Machine-learning estimates, not calculations

Task: estimate the estimated r2SCAN+rVV10 result for a film of TiGe₂(111) on VNi₃(101).
Answer: work of separation 4.26 J/m²

Q: What does estimated r2SCAN+rVV10 give for a film of TiRu(100) on In(110)?
A: The work of separation is 3.53 J/m².

Q: What does estimated r2SCAN+rVV10 give for a film of SrZnO₂(001) on cubic GaN(111)A?
A: The work of separation is 2.71 J/m².

Q: What does estimated r2SCAN+rVV10 give for R-3m Bi4Se3(0001) on P63/mmc TaS2(0001)?
A: The work of separation is 0.48 J/m².